Estimates from a network trained on simulations for possibly hypothetical materials:

* orthorhombic RaAl₄GeO₉ (space group Pmn2₁, orthorhombic), Co-for-Al substitution, under the most favorable growth conditions for the defect: ML-r2SCAN with HSE06 band edges (remark: further charges may be stable) formation energy with Fermi level in mid gap 0.81 eV
* monoclinic LuGa₇N₈ (space group Cm, monoclinic), Pb-for-N substitution: ML-HSE06 (remark: further charges may be stable) transition level above valence band (+1/0) 1.75 eV
* hexagonal TiOsSb (space group P6̄2m, hexagonal): ML-r²SCAN mean linear thermal expansion at 300 K 9.1 ppm/K
* hexagonal LiTi₂Rh₂S₅ (space group P6̄m2, hexagonal): ML-r²SCAN bulk modulus 106 GPa